Task: estimate the ML-PBEsol result for trigonal NiGaSb2S3 (P-3m1).
Answer: bulk modulus B0 38 GPa

Task: estimate the ML-r2SCAN+rVV10 result for C12H8S4 (P-1).
Answer: bulk modulus B0 12 GPa

Task: estimate the ML-r2SCAN result for Al2O3 with a Cu3Al metal gate, with 4.5 O/nm² at the interface (remark: a learned potential made the glass).
Answer: rigid work of separation 3.2 J/m^2

Q: What does ML-r2SCAN+rVV10 give for Sr (001) in contact with Al-terminated γ-LiAlO2-structured LiAlO2 (101) (remark: this method failed a lab check)?
A: The reversible work per unit area to separate the interface into two free surfaces is 1.6 J/m^2.